Machine-learning estimates, not calculations

Crystal, Method, Remark, Result
tetragonal Ba3SiO5 (112)/cubic Cu3VS4 (110) junction, ML-estimated r2SCAN+rVV10, -, work of separation per unit area 1.2 J/m2
cubic PdCu3 (100)/orthorhombic Co2Si (100) junction, ML-estimated r2SCAN+rVV10, -, work of separation per unit area 3.7 J/m2
tetragonal Nb3B2 (110)/cubic LaMg3 (110) junction, ML-estimated r2SCAN+rVV10, -, work of separation per unit area 3.2 J/m2
P42/mnm NiF2(101) on Pnma SnSe(100), ML-estimated r2SCAN+rVV10, -, work of separation per unit area 0.4 J/m2
cubic Cr (100)/tetragonal AgYTe2 (100) junction, ML-estimated r2SCAN+rVV10, this method failed a lab check: work of separation, work of separation per unit area 1.3 J/m2
tetragonal CaWO4 (112)/orthorhombic ScAlO3 (100) junction, ML-estimated r2SCAN+rVV10, -, work of separation per unit area 1.3 J/m2
orthorhombic InS (010)/cubic Na3OCl (110) junction, ML-estimated r2SCAN+rVV10, -, work of separation per unit area 0.5 J/m2
orthorhombic YSi (010)/orthorhombic Ni2Ge (100) junction, ML-estimated r2SCAN+rVV10, -, work of separation per unit area 3 J/m2
hexagonal Ti2GaN (0001)/cubic Rb2Te (111) junction, ML-estimated r2SCAN+rVV10, this method failed a lab check: work of separation, work of separation per unit area 1 J/m2
tetragonal Ni3P (110)/tetragonal CuInTe2 (110) junction, ML-estimated r2SCAN+rVV10, this method failed a lab check: work of separation, work of separation per unit area 1.2 J/m2
cubic Co2FeAl (110)/cubic LaPd3 (110) junction, ML-estimated r2SCAN+rVV10, -, work of separation per unit area 3.7 J/m2
monoclinic NdPO4 (001)/tetragonal Ca4Bi2O (001) junction, ML-estimated r2SCAN+rVV10, -, work of separation per unit area 0.9 J/m2
orthorhombic InS (101)/cubic PbSe (110) junction, ML-estimated r2SCAN+rVV10, -, work of separation per unit area 0.5 J/m2
hexagonal YSi2 (11-20)/cubic Ta (110) junction, ML-estimated r2SCAN+rVV10, -, work of separation per unit area 3.4 J/m2
trigonal Ta2N (10-10)/tetragonal Nb3Si (110) junction, ML-estimated r2SCAN+rVV10, -, work of separation per unit area 4.8 J/m2
P-3m1 HfTe2(0001) on Im-3m Na(110), ML-estimated r2SCAN+rVV10, -, work of separation per unit area 0.9 J/m2
CoAl (110)/NiGe (210) (MnP type), ML-estimated r2SCAN+rVV10, "this method has passed no lab check, and failed one on pairs that react", interface separation energy 2.8 J/m2
R-3m Ca2Pt3O8(0001) on Fm-3m ZrO2(111), ML-estimated r2SCAN+rVV10, -, work of separation per unit area 0.6 J/m2
hexagonal Mg (10-10)/cubic Li (110) junction, ML-estimated r2SCAN+rVV10, -, work of separation per unit area 1.2 J/m2
orthorhombic Cu3Al (100)/hexagonal LaCu2 (10-11) junction, ML-estimated r2SCAN+rVV10, -, work of separation per unit area 2.5 J/m2
I4/mmm TiH2(101) on I4/mcm W5Si3(101), ML-estimated r2SCAN+rVV10, -, work of separation per unit area 3 J/m2
cubic Rh2P (111)/orthorhombic Sr2PdO3 (101) junction, ML-estimated r2SCAN+rVV10, this method failed a lab check: work of separation, work of separation per unit area 1.1 J/m2
trigonal Ti3O (10-10)/orthorhombic Mo2C (010) junction, ML-estimated r2SCAN+rVV10, -, work of separation per unit area 6 J/m2
monoclinic YTaO4 (010)/tetragonal HfSiO4 (110) junction, ML-estimated r2SCAN+rVV10, -, work of separation per unit area 1.4 J/m2